Calculated results with some random noise added

According to approximate HSE06, Sr at a site normally held by Hf immediately neighbouring a single Cu interstitial in m-HfO2 has a fixed-charge binding energy for Sr_Hf(-2) + Cu_i(+1) → Sr_Hf–Cu_i(-1) of 0.84 eV.

At the approximate HSE06 level, a nearest-neighbor pair of Mg replacing a Ga atom and substitutional Ca on the Ga sublattice in β-Ga2O3 (remark: the host may rearrange around Ca_Ga–Mg_Ga(+1)) shows a complex binding energy for total charge +1 of 0.34 eV.